Machine-learning estimates, not calculations

{"formula": "anatase titania", "sg": "No. 141", "case": "interstitial tellurium (Te_i) diffusion, doubly positive", "xc": "surrogate DFT-r2SCAN", "migration barrier [eV]": 1.21}
{"formula": "monoclinic hafnia", "sg": "No. 14", "case": "iron–vacancy pair moving on the hafnium sublattice, net charge 0", "xc": "ML-DFT-r2SCAN", "migration barrier [eV]": 3.2}
{"formula": "tetragonal stannous oxide", "sg": "No. 129", "case": "interstitial vanadium diffusion, triply positive", "xc": "estimated DFT-r2SCAN", "migration barrier [eV]": 0.86}
{"formula": "MgO", "sg": "Fm-3m", "case": "S migration by the interstitial mechanism, rock-salt, charge -2", "xc": "surrogate DFT-r2SCAN", "migration barrier [eV]": 1.6}